Machine-learning estimates, not calculations

Formula & Theory & Remark & Work of separation per unit area [J/m²] \\
\hline
ThP (100) grown on XeF2 (101) & ML-predicted r2SCAN+rVV10 & this method failed a lab check: work of separation & 4.19 \\